ML estimates for real and hypothetical materials

ML-r²SCAN run on Bi1 Li1 O3 Rb2 (space group #62), (010) facet finished: surface energy per unit area = 0.27 J/m²
ML-r²SCAN run on Ge1 Mg1 O6 Sc2 (space group #148), (101̄4) facet finished: surface energy per unit area = 1.26 J/m²
ML-r²SCAN run on yttrium tantalate (space group #60), (110) facet finished: surface energy per unit area = 1.15 J/m²
ML-r²SCAN run on La2 Nb1 O4 (space group #10), (103̄) facet finished: surface energy per unit area = 0.87 J/m²
ML-r²SCAN run on Mg2Al7 (space group R-3m), (01-12) surface finished: surface energy per unit area = 0.82 J/m²
ML-r²SCAN run on Sn6As4OS (space group Pm), (010) surface finished: surface energy per unit area = 0.30 J/m²
ML-r²SCAN run on GaP (space group P63mc), (10-12) surface finished: surface energy per unit area = 0.96 J/m²
ML-r²SCAN run on Co1 F6 Zn1 (space group #148), (011̄2) facet finished: surface energy per unit area = 0.36 J/m²
ML-r²SCAN run on Zr2Ni2Cu (space group P4/mbm), (221) surface finished: surface energy per unit area = 1.93 J/m²
ML-r²SCAN run on Ru8Ir (space group I4/mmm), (211) surface finished: surface energy per unit area = 3.08 J/m²
ML-r²SCAN run on Al2 Au2 Cd1 (space group #127), (211) facet finished: surface energy per unit area = 0.83 J/m²
ML-r2SCAN+rVV10 run on As1 Sn3 (space group #86), (110) facet finished: surface energy per unit area = 0.54 J/m²
ML-r²SCAN run on Bi2 P1 Sn1 Sr1 (space group #166), (101̄7) facet finished: surface energy per unit area = 0.34 J/m²
ML-r²SCAN run on Hf6 Ir1 Te2 (space group #189), (202̄1) facet finished: surface energy per unit area = 1.48 J/m²
ML-r2SCAN+rVV10 run on BaZrTe3 (space group Pnma), (001) surface finished: surface energy per unit area = 0.48 J/m²
ML-r²SCAN run on As1 Ca1 Si1 (space group #31), (011) facet finished: surface energy per unit area = 0.60 J/m²